| Crystal | Space group | Case | Functional | Remark | Result |
|---|---|---|---|---|---|
| MgGa2HfN4 | #121 | - | ML-r²SCAN+rVV10 | - | Tr(κL)/3 of the isotopically pure material at room temperature (BTE, r2SCAN functional) 62 W m⁻¹ K⁻¹ |
| Pd3InO6 | #65 | In_O + O_In antisite pair, charge: 0 | ML-r²SCAN | - | formation energy of a pair of neighbouring anti-site defects 6.65 eV |
| amorphous Hf89La11 oxynitride with 42% N | - | - | ML-r²SCAN+rVV10 | a learned potential made the glass | Young's modulus 150 GPa |
| C6H5AgN2O2S(110) surface | #19 | from the bulk band edges | ML-r²SCAN | - | ionization potential 5.59 eV |
| In0.4375Ga0.5625P0.4375Sb0.5625/In0.25Ga0.75P0.375Sb0.625, strained to ZnTe (001) | - | - | ML-HSE06 with spin–orbit coupling | this method failed a lab check | CBO (In0.25Ga0.75P0.375Sb0.625 − In0.4375Ga0.5625P0.4375Sb0.5625) 0.03 eV |
| C | #194 | silver dissolved at low concentration | ML-r²SCAN+rVV10 | - | E_sol relative to the pure solute element 7.61 eV |
| BaSr3Pd2O6 | #25 | - | ML-r²SCAN+rVV10, averaged at 300 K | - | ⟨mh*⟩ 2.32 m_e |
| Au(110)–1L-ZrS3 interface | - | - | ML-r²SCAN+rVV10 | - | work of separation without relaxation 0.71 J m-2 |
| cubic Cs2SnCl6(100) covered by orthorhombic YSi(001) | - | - | ML-r²SCAN+rVV10 | this method failed a lab check | work of separation per unit area 0.37 J m-2 |
| LiFe2Pt9(201) surface | #123 | - | ML-RPBE | - | DFT-RPBE CH3 adsorption energy 0.73 eV |
| TiCa(BO3)2 | #148 | - | ML-r²SCAN | - | mh* 2.56 m_e |
| cubic CdSe(100) with a tetragonal Sr2ZnN2(001) overlayer | - | - | ML-r²SCAN+rVV10 with HSE06 band edges | - | VBO (Sr2ZnN2 − CdSe) 1.20 eV |
| amorphous SiO2/HfO2 stack with a layer of mercury oxide at a cation areal density of 3.6×10¹⁴ cm⁻² | - | - | ML-r²SCAN | a learned potential made the glass; this method failed a lab check; the HfO2 is largely crystalline | ΔVt -0.661 V |
| K2NbO3 | P-1 | - | ML-HSE | - | predicted Eg 2.13 eV |
| Sb3TeAu3Se2 | C2/m | (111) surface | ML-r²SCAN+rVV10 | - | WF 4.74 eV |
| MgZrF6 | #148 | Mg_Zr + Zr_Mg antisite pair, charge: 0 | ML-r²SCAN+U | - | formation energy of a pair of neighbouring anti-site defects 1.82 eV |
| Cs2AuF6 | #12 | - | ML-r²SCAN | - | me* 13.0 m_e |
| amorphous Zr-B-Hf (37 at.% B and 10 at.% Hf, balance Zr) | - | - | ML-r²SCAN | a learned potential made the glass | formation energy E_f -0.26 eV atom⁻¹ |
| Ce3Cr14Bi6Au3O42 | #164 | - | ML-HSE | - | ε_inf 6.94 |
| Pmmn Cu3Sn(021) on Fm-3m TbN(100) | - | - | ML-r²SCAN+rVV10 | this method failed a lab check | work of separation per unit area 1.37 J m-2 |
| tetragonal Bi2O2Se(101) with a hexagonal BeO(11-20) overlayer | - | - | ML-r²SCAN+rVV10 with HSE06 band edges | - | VBO (BeO − Bi2O2Se) -3.48 eV |
| Cr2Rh9In | P1 | - | ML-r²SCAN | - | E_form -0.13 eV atom⁻¹ |
| Ca6Bi2S3(10-1) surface | #12 | - | ML-r²SCAN+rVV10 | - | ionization potential 3.50 eV |
| orthorhombic TcP3(100) with a cubic SrO(100) overlayer | - | - | ML-r²SCAN+rVV10 with HSE06 band edges | - | VBO (SrO − TcP3) -1.23 eV |
| Co(0001)–1L-HfSe2 interface | - | - | ML-r²SCAN+rVV10 with HSE06 band edges | this method failed a lab check | Schottky barrier Φn 0.20 eV |
| InRhTe(105) surface | #109 | - | ML-r²SCAN | - | surface energy 0.77 J m-2 |
| BaSr7W8O24 | #111 | - | ML-HSE | - | predicted Eg 0.18 eV |
| TiSnS3 | #62 | substitutional Cr on the Ti site (Cr_Ti) | ML-DD-RSH-CAM | further charges may be stable | (0/+) thermodynamic transition level above the valence band edge 0.01 eV |
| Y2NiHfO6 | #14 | - | ML-HSE | - | ε_inf 4.17 |
| Sr8AgGa2 | #156 | - | ML-r²SCAN | - | shear modulus G 9.7 GPa |
| Ta2O5 | #11 | - | ML-r²SCAN | - | high-frequency dielectric constant ε∞ (r2SCAN) 4.70 |
| Ba3Ga3ScSi2O14 | #150 | - | ML-r²SCAN | - | mh* 6.4 m_e |